Estimates, from a fitted model

Columns: ML-estimated bulk modulus [GPa]; ML-estimated enthalpy of formation [eV/atom]
Ce5Si4 | 61, -0.76
Ba6Lu6Ti4Ge3O29 | 120, -3.27
Ti0.25V0.75 | 140, -0.04
LiCaF3 | 75, -3.82
PdRu | 240, 0.07
MgTi2 | 78, 0.01
Dy2S5Ge | 69, -1.64
Hg5I7 | 14, -0.33